According to ML-r2SCAN, Y2HfPt9 (P4/mmm) has a plasma frequency of 4.1 eV.
At the ML-r2SCAN level, Hf6IrCS16 (C2/m) shows a shear modulus of 16 GPa.